Neural-network predictions for possibly hypothetical materials (not simulated directly):

According to ML-r²SCAN+rVV10, the (021) surface plane of Y₄AuTe₃ (Cmmm, No. 65) has a work function Φ of 3.2 eV.
At the ML-r2SCAN meta-GGA level, TlZnTa₃O₉ (P6̄c2, No. 188) shows a m_h* of 2.8 mₑ.
According to ML-r2SCAN meta-GGA, RbMn₄FeGe₂Sb (P4mm, No. 99) has a bulk modulus B of 35 GPa.
At the ML-r²SCAN+rVV10 level, Mg3VCo3HgTe8 (P-1) shows an average LTC at 300 K excluding isotope scattering, from r2SCAN Boltzmann transport calculations of 1.1 W/(m·K).
According to ML-HSE06 hybrid DFT, Mg₆TeO₈ (Fmmm, No. 69) has a predicted bandgap of 3.0 eV.
At the ML-r2SCAN meta-GGA level, the (0001) surface plane of Hf₉Ge₂N₈ (P3̄m1, No. 164) shows a work function Φ of 5.3 eV.
According to ML-r2SCAN meta-GGA, the (100) surface of TlBiTe2 (Fd-3m) has a surface energy σ of 0.2 J m⁻².
At the ML model of a dielectric-dependent hybrid + spin-orbit coupling level, YScO3/Ba0.5Ca0.5SnO3 on YScO3(001) (remark: this method failed a lab check) shows a ΔE_c (Ba₀.₅Ca₀.₅SnO₃ relative to YScO₃) of -3.3 eV.